Surrogate-model predictions

formula  space group  system  functional  rate-limiting migration barrier [eV]
AlN  P63mc  Te migration by the vacancy mechanism, wurtzite, on N's site, paired with a vacancy of N, charge +2  ML-r2SCAN  4.8